Machine-learning estimates, not calculations

Within ML-estimated r2SCAN, diffusion of interstitial antimony in rutile GeO2 (q = +5) is found to have a migration barrier of 1.98 eV. Within ML-estimated r2SCAN, vacancy-assisted diffusion of substitutional nitrogen on silicon sites in 3C-CSi (q = 0) is found to have a migration barrier of 5.9 eV.